Formula; Space group; Functional; Bulk modulus [GPa]
tetragonal Zn4Zr5; I4/mmm, No. 139; ML-DFT-r2SCAN; 108